Estimates, from a fitted model

For each compound: ML-estimated refractive index n; ML-estimated band gap [electron-volts]
SrSi0.5Mn0.5O3 [R-3m] is 2.16, 2.33
SrSbNO4 is 1.80, 3.10
Nd3Mn5O12 is 2.32, 1.40
La2Cu(CO3)4 is 1.73, 3.59
Ca2Mg(SeO4)2·2H2O is 1.67, 5.14
KV3Te2O12 is 2.20, 2.56
Cs3CuBr5 is 1.76, 1.83
Ag5SeClO4 is 2.14, 2.22